Properties predicted by machine learning for materials that may not exist (not simulated directly)

Formula  Space group  Method  Single-crystal elastic constant C33 [GPa]
Cr2Au3Pt3  Pmmm  ML-DFT (r2SCAN)  240
Mg14Rh3Sn6  P1, #1  ML-DFT (r2SCAN)  98
C18H18Cl2F4O2Fe  P-1, #2  ML-r2SCAN+rVV10  21
InPY2  R-3m, #166  ML-r2SCAN+rVV10  111
BCrNb  Pnma, #62  ML-DFT (r2SCAN)  517
NbNi4SnZn2Zr10  P4/mmm, #123  ML-DFT (r2SCAN)  163
Bi4O3Se3  R3m, #160  ML-r2SCAN+rVV10 and r2SCAN  64
rhombohedral LiO12P3Ti2  -  ML-DFT (r2SCAN)  158
Bi2Cd7O2Rh  I4/mmm, #139  ML-r2SCAN+rVV10  99
Ba2GaPd4Sr  P-3m1, #164  ML-DFT (r2SCAN)  51
GaMnTa  I4mm, #107  ML-DFT (r2SCAN)  257
ordered LaIr2In0.5Ga1.5  P-4m2, #115  ML-DFT (r2SCAN)  192